Output of a DFT surrogate for possibly hypothetical materials (not simulated directly):

Crystal & Space group & Theory & Plasmonic quality −ε1/ε2 at 633 nm \\
\hline
In2Fe3Ag6Pd21 & P-6m2 & ML-r2SCAN meta-GGA & 0.43 \\
YAl2GaFe8Ag3 & Cc & ML-r2SCAN meta-GGA & 0.24 \\
Ni2RhGe & R3m & ML-r²SCAN+rVV10 & 0.22 \\
Y3SSn & P63/mmc & ML-r2SCAN meta-GGA & 0.03 \\